A fitted model's guesses.

formula & space group & case & theory & remark & result \\
\hline
a-Dy2Sr2O5–single-layer WS2 interface & - & - & ML-r2SCAN with hybrid band edges & a learned potential made the glass; this method failed a lab check; 4f levels left out & conduction band discontinuity (Dy2Sr2O5 relative to WS2) 3.01 eV \\
amorphous Si94Sr6 oxide & - & - & ML-r2SCAN+rVV10 & a learned potential made the glass & ΔEf -3.00 eV/atom \\
P2S5 (phosphorus pentasulfide) & P41 & - & ML-r2SCAN+U & - & estimated band gap 2.59 eV \\
HfRh3/GaSb(100) stack & - & - & ML-r2SCAN & - & interface energy 0.38 J m⁻² \\
Na2 O21 V8 & C2/m & - & ML-r2SCAN & - & electron band mass 1.51 mₑ \\
Ga4 Mg4 Tb3 & Fmm2 & neutral Ga vacancy defect, Ga-rich & ML-r2SCAN & - & ΔEf 1.76 eV \\
interface of BaZrO3 with KTaxNb1−xO3 (x = 0.5), pseudomorphic on KTa0.5Nb0.5O3(001) & - & - & an ML model of a dielectric-dependent hybrid with spin–orbit coupling & this method failed a lab check & barrier height for holes going from BaZrO3 to KTa0.5Nb0.5O3 -0.17 eV \\
C (carbon) & P63/mmc & dilute As impurity & ML-r2SCAN+rVV10 & - & solution energy E_sol (elemental solute reference) 6.08 eV \\